Surrogate-model predictions

At the ML-estimated hybrid DFT (HSE06) level, a vacancy–Ag defect pair (V_In–Ag_Zn) in IGZO (P2/m, No. 10) (ordered alloy) shows a binding energy of the complex for Ag_Zn^{-} + V_In^{0} → (Ag_Zn-V_In)^{-} (positive = bound) of 0.33 eV.
At the estimated DFT (r2SCAN) level, diffusion of interstitial Hf in carbon (Fd-3m, No. 227) (diamond-cubic, charge state +4) shows a migration barrier of 2.96 eV.
According to ML-estimated hybrid DFT (HSE06), Te on O's site next to Y on Hf's site in monoclinic HfO2 (P21/c) (remark: shallow levels aren't counted) has an ε(+/-) − Ev of 2.29 eV.
At the ML-predicted hybrid DFT (HSE06) level, a C–Ba defect pair (C_Al–Ba_Al) in sapphire (alumina) (remark: shallow levels aren't counted) shows an ε(2+/+) − Ev of 0.99 eV.
At the ML-predicted hybrid DFT (HSE06) level, a S–Pd defect pair (S_Ge–Pd_Ge) in diamond-cubic germanium shows a binding energy of the complex for Pd_Ge^{-} + S_Ge^{0} → (Pd_Ge-S_Ge)^{-} (positive = bound) of 1.27 eV.
According to surrogate hybrid DFT (HSE06), a Mn–vacancy defect pair (Mn_i–V_O) in α-tin monoxide has a binding energy of the complex for V_O^{+} + Mn_i^{2+} → (V_O-Mn_i)^{3+} (positive = bound) of 0.93 eV.
According to ML-hybrid DFT (HSE06), a Li–Be defect pair (Li_i–Be_i) in wurtzite gallium nitride (P63mc, No. 186) (remark: shallow levels aren't counted) has an ε(3+/+) − Ev of 2.88 eV.
At the surrogate hybrid DFT (HSE06) level, an O–Ag defect pair (O_i–Ag_Si) in diamond cubic silicon (remark: shallow levels aren't counted) shows an ε(0/-) − Ev of 0.79 eV.